ML estimates for known or invented materials (not simulated directly):

ML-DFT (r2SCAN) run on Li3YP2O8 [C2/m, #12] finished: mean electron effective mass = 1.2 electron masses
ML-DFT (r2SCAN) run on amorphous (ZnO)0.651(Ga2O3)0.183(ZrO2)0.166 (remark: a learned potential made the glass) finished: static dielectric constant = 14
an ML model of a dielectric-dependent hybrid+SOC run on interface of β-Al1.25In0.5Ga0.25O3 with β-In0.5Ga1.5O3, (001) orientation, at the in-plane lattice constant of β-AlIn0.25Ga0.75O3 (remark: this method failed a lab check) finished: electron barrier from the first layer into the second = -0.8 eV
ML-r²SCAN+rVV10 run on hexagonal Ru7B3(0001)/cubic AlP(100) interface (remark: this method failed a lab check) finished: work of separation = 3.8 J/m²
ML-DFT (r2SCAN) run on amorphous Zn oxynitride with 42% N (remark: a learned potential made the glass) finished: static dielectric constant = 14
ML-DFT (r2SCAN) run on crystalline Nb3TiN4 gate on a-HfO2 (remark: a learned potential made the glass) finished: unrelaxed work of separation = 2.0 J/m²
ML-DFT (r2SCAN) run on Ag, Hf in dilute solid solution finished: heat of solution from its element = 0.5 eV
ML-HSE06 on a learned potential's paths run on Lu2W2O9 [P-1], Lu migration by the vacancy mechanism, charge: 3, path: the easiest finished: migration barrier = 2.6 eV
ML-hybrid DFT (HSE06) run on PdBaF6 (01-12) [R-3, #148], from the bulk band edges finished: ionization potential = 10.2 eV
an ML model of a dielectric-dependent hybrid+SOC run on interface of BaHf0.25Ti0.75O3 with SrHf0.75Ti0.25O3, (001) orientation, at the in-plane lattice constant of NdScO3 (remark: this method failed a lab check) finished: electron barrier from the first layer into the second = 1.1 eV
ML-DFT (r2SCAN) run on largely disordered AlPt gate on a-Al2O3 (remark: a learned potential made the glass) finished: unrelaxed work of separation = 2.2 J/m²
ML-r²SCAN+rVV10 run on Tl2LaO4Cl [P-1, #2] finished: mean lattice thermal conductivity with one isotope of each element at 300 K by the Boltzmann equation in r2SCAN = 2.5 W/(m K)